B_Ge in calcium magnesium germanide (CaMgGe) (#62) was studied in ML-hybrid DFT (HSE06) (remark: further charges may be stable), where its (0/1−) CTL above the VBM equals 0.0 eV. Within ML-r2SCAN with HSE06 band edges, a Ta2B/3C-SiC(100) Schottky contact (remark: this method failed a lab check) is found to have a Schottky barrier to the conduction band of 0.4 eV. NiSiO3 (C2/c) was studied in ML-DFT (r2SCAN), where its enthalpy of formation equals -2.3 eV/atom. Within ML-r2SCAN+rVV10, a film of Ir(100) on ZnPdF6(01-12) (remark: this method failed a lab check) is found to have an ideal work of separation (W_sep) of 1.6 J m-2. Within ML-r2SCAN+rVV10 with HSE06 band edges, NiB(010) deposited on LiH(100) (remark: this method failed a lab check) is found to have a Schottky barrier to the conduction band of 1.9 eV. Within ML-DFT (r2SCAN), the (011) face of Ir-Zn compound Ir21Zn19 (#1) is found to have a surface energy γ of 1.8 J m-2. The (110) face of lanthanum tungsten nitride (LaWN3) (#11) (from the bulk band edges) was studied in ML-DFT (r2SCAN), where its VBM depth below vacuum equals 4.9 eV. lutetium niobium silicide (LuNbSi2) (#63) was studied in ML-DFT (PBEsol), where its electron-phonon resistivity at 300 K equals 28 uOhm cm. Within ML-r2SCAN+rVV10, gadolinium tin iodide (Gd2SnI2) (#164) is found to have a predicted energy gap of 0.2 eV. lithium strontium magnesium fluoride (Li2SrMgF6) (#146) was studied in ML-DFT (r2SCAN) (remark: without LO-TO splitting), where its maximum zone-center phonon frequency (no LO-TO splitting) equals 541 cm-1. Within ML-DFT (r2SCAN), LaPtGa2 (Cmcm) is found to have an electron-phonon resistivity at 300 K of 45 uOhm cm. Within ML-DFT (r2SCAN), Y2GeMoO8 (#82) is found to have a shear modulus μ of 46 GPa.